Properties predicted by machine learning for materials that may not exist (not simulated directly):

monoclinic C6H16N2O6P2Pd (C2/c) / ML-r²SCAN+rVV10 / hole mass 16 m_e
C28H16Fe2F8Mo2O10 (P-1) / ML-r²SCAN+rVV10 / hole mass 31 m_e
MnGaAlTe4 (Pmn21) / ML-r²SCAN+rVV10 / hole mass 0.8 m_e
tetragonal B2 Ce1 H8 (P4_2/m) / ML-r²SCAN / hole mass 16 m_e
triclinic C16H13ClINO (P-1) / ML-r²SCAN+rVV10 / hole mass 8 m_e
monoclinic Cs2 Eu3 F14 Pr1 (P2_1/m) / ML-r²SCAN / hole mass 37 m_e
monoclinic Mg1 Mn3 O8 Ti1 (C2/m) / ML-r²SCAN+U / hole mass 2.8 m_e
monoclinic O6 Sc2 Sn1 Ti1 (P2_1/m) / ML-r²SCAN+rVV10 / hole mass 2.0 m_e
BaTcO4Br (P21) / ML-r²SCAN / hole mass 5 m_e
La4ScGaSb2O14 (Imma) / ML-r²SCAN / hole mass 1.9 m_e
monoclinic Ca1 I8 In2 (C2/m) / ML-r²SCAN+rVV10 / hole mass 1.9 m_e
Cs3KGa8F28 (Cmmm) / ML-r²SCAN / hole mass 16 m_e
rhombohedral Mg1 O6 Y2 Zr1 (R3) / ML-r²SCAN / hole mass 4 m_e
rhombohedral Ge1 S1 (R-3c) / ML-r²SCAN+rVV10 / hole mass 0.5 m_e
rhombohedral Na1 S1 Sb1 Te1 (R3m) / ML-r²SCAN+rVV10 / hole mass 0.8 m_e
monoclinic Nb2 O12 Rh3 Ta1 (P2_1/m) / ML-r²SCAN+U / hole mass 4 m_e